crystal & symmetry & functional & bulk modulus [GPa] \\
\hline
Gd2Zr2O7 (gadolinium zirconate) & Amm2, No. 38 & ML-r²SCAN+U & 169 \\
Mo2N3P & Cm, No. 8 & ML-r2SCAN & 278 \\
Cu3Mn2Pt & Pmma, No. 51 & ML-PBEsol & 169 \\
LaPrS3 & Pnma, No. 62 & ML-r²SCAN+D4 & 74 \\
Ge3Ir2La22Sn10 & P3m1, No. 156 & ML-r2SCAN & 51 \\
Al2NiS4 & P-3m1, No. 164 & ML-r2SCAN & 34 \\
Co7La4Ni8Rh & C2/m, No. 12 & ML-r2SCAN & 123 \\
B5Ni4SnVZr2 & P-1, No. 2 & ML-r2SCAN & 201 \\
CoIn4Ru2Sn & R-3m, No. 166 & ML-r2SCAN & 114 \\
Ca3Cd6Cl34Hg2K6 & P1, No. 1 & ML-r²SCAN+rVV10 & 18 \\
GaNbO6Sn & I-4, No. 82 & ML-r2SCAN & 206 \\
UB6O12 & P21/c & ML-r²SCAN+U & 33 \\
HgMg15Ga2Al2Se16Cl12 & P2 & ML-r²SCAN+rVV10 & 30 \\
CuGeRu2Sr2 & Fmmm, No. 69 & ML-r2SCAN & 77 \\
In3NiPd2Y3 & P-62m, No. 189 & ML-r2SCAN & 95 \\
Al31Ca15Mn2Ru7 & C2, No. 5 & ML-r2SCAN & 73 \\
Ni5PtTc4 & P4/mmm, No. 123 & ML-r2SCAN & 270 \\
S2SbTi & R-3m, No. 166 & ML-r2SCAN & 70 \\
C2Nb4PS & P-6m2, No. 187 & ML-r2SCAN & 222 \\
FeGaTm & Amm2, No. 38 & ML-r2SCAN & 95 \\
Al7Ir8Y & P4_2/mnm, No. 136 & ML-r2SCAN & 220 \\
CuRh2Te2 & P6_3/mmc, No. 194 & ML-r²SCAN+rVV10 & 110 \\
Pb7In16SnO40 & Fmm2 & ML-r2SCAN & 153 \\
LiScSeS & R3m & ML-r2SCAN & 52 \\